# Values estimated by a neural network for possibly hypothetical materials

ML-r²SCAN with HSE06 band edges run on magnesium germanium diphosphide (space group I4̄2d), Sb(Ge) (remark: further charges may be stable) finished: transition level above valence band (0/-1) = 1.9 eV
ML-hybrid DFT (HSE06) run on potassium bismuth disulfide (space group C2/m), K(S) (remark: further charges may be stable) finished: transition level above valence band (0/-1) = 1.6 eV
ML-r²SCAN with HSE06 band edges run on CuInO2 (space group R-3m), N on O's site (remark: further charges may be stable) finished: transition level above valence band (0/-1) = 0.6 eV
ML-r²SCAN+rVV10 with HSE06 band edges run on AgAlTe2 (space group I-42d), Ge on Te's site (remark: further charges may be stable) finished: transition level above valence band (0/-1) = 0.8 eV
ML-r²SCAN with HSE06 band edges run on Cu2SiSeS2 (space group Imm2), P on Si's site (remark: further charges may be stable) finished: transition level above valence band (0/-1) = 0.8 eV
ML-r²SCAN with HSE06 band edges run on Ag2SiSe3 (space group P21/c), Al on Si's site (remark: further charges may be stable) finished: transition level above valence band (0/-1) = 0.2 eV
ML-r²SCAN+rVV10 with HSE06 band edges run on ordered SnSe₀.₈₇₅S₀.₁₂₅ (space group P1̄), v(S) (remark: further charges may be stable) finished: transition level above valence band (0/-1) = 0.8 eV
ML-r²SCAN with HSE06 band edges run on Th₄CeO₁₀ (space group R3̄m), N(O) (remark: further charges may be stable) finished: transition level above valence band (0/-1) = 1.7 eV
ML-r²SCAN+rVV10 with HSE06 band edges run on Mg2CdSe3 (space group Cc), Li on Mg's site (remark: further charges may be stable) finished: transition level above valence band (0/-1) = 0.8 eV
ML-r²SCAN with HSE06 band edges run on Na2LaInSeO7 (space group C2), Ta on La's site (remark: further charges may be stable) finished: transition level above valence band (0/-1) = 3.3 eV
ML-r²SCAN with HSE06 band edges run on ordered Hf₀.₈₇₅Zr₀.₁₂₅O₂ (space group P1̄), Al(Hf) (remark: further charges may be stable) finished: transition level above valence band (0/-1) = 1.0 eV
ML-r²SCAN with HSE06 band edges run on AlN (space group P63mc), interstitial N (remark: further charges may be stable) finished: transition level above valence band (0/-1) = 2.9 eV
ML-hybrid DFT (HSE06) run on CdCu₂SiSe₂S₂ (space group C2), N(Se) (remark: further charges may be stable) finished: transition level above valence band (0/-1) = 0.4 eV
ML-r²SCAN+rVV10 with HSE06 band edges run on AgNiCdGeSe₄ (space group I4̄), Tb atom occupying a Ge lattice site (remark: further charges may be stable; 4f levels left out) finished: transition level above valence band (0/-1) = 0.2 eV
ML-DD-RSH-CAM run on Be₅Ti₃Zr₂As₄N₆ (space group P2₁/m), v(N) (remark: further charges may be stable) finished: transition level above valence band (0/-1) = 0.8 eV
ML-r²SCAN+rVV10 with HSE06 band edges run on RbBSe3 (space group P21/c), Cl on Se's site (remark: further charges may be stable) finished: transition level above valence band (0/-1) = 1.1 eV